Estimated by a model fitted to DFT

o-HfO2 in Pca21, one Si atom in place of a host Hf atom directly beside one As atom in place of a host Hf atom
functional: ML-HSE06
binding energy associated with As_Hf(-3) + Si_Hf(0) → As_Hf–Si_Hf(-3): 0.8 eV

α-quartz SiO2, O in place of one Si atom paired with S replacing an O atom
functional: ML-estimated HSE06
binding energy (positive if they attract) (between neutral defects): 3.11 eV

monoclinic ZrO2 in P21/c, Ca_Zr-W_Zr pair
functional: ML-HSE06
binding energy (positive if they attract) (Ca_Zr(-2) + W_Zr(+1) → Ca_Zr–W_Zr(-1)): 0.62 eV

diamond, single O interstitial directly beside I on the C sublattice
functional: ML-estimated HSE06
binding energy (positive if they attract) (I_C(-1) + O_i(0) → I_C–O_i(-1)): 4.16 eV